Approximate values from a learned model (not calculations):

With ML-r2SCAN+rVV10, we obtain for melt-quenched amorphous Sn20.4Zn13.1Ga5O61.5 (remark: a learned potential made the glass) a formation energy of -1.73 eV/atom. Calculations on Nd8Rh8Se21S3 in I422, tetragonal with ML-r2SCAN and r2SCAN+rVV10 yield a static dielectric constant of 22.5. Calculations on the AgNi26Se26At (11-20) surface in R3m, rhombohedral with ML-DFT-r2SCAN yield a surface energy of 0.63 J/m². Calculations on melt-quenched amorphous B20.8Si9.6Zn9.6O60 with ML-r2SCAN+rVV10 (remark: a learned potential made the glass) yield a density of 2.71 g/cm³.